Estimates, from a fitted model

Each compound, then its ML-estimated mean atomic volume [Å³ per atom]
CeCuAs2: 20.0
Ni2H10C2Se3O20: 10.33
HgBH3NCl (P-1, No. 2): 13.78
Na3Nd2B3O9: 12.11
Cu3WO5F2: 12.31
HoMoNa3O6: 13.92
BaMo6O8 (P-1, No. 2): 12.72
Yb6FeSb2: 28.6
Na2MgGe5O12: 11.90
KHSeO4: 14.88
CsDyCl2C2SO9: 18.45
CoSC3O3: 17.87
SrMgGeO4 (Pna21, No. 33): 14.03
Cs2Sb3As3O13: 17.89
DyTlPt: 21.6
LiCuC2: 14.85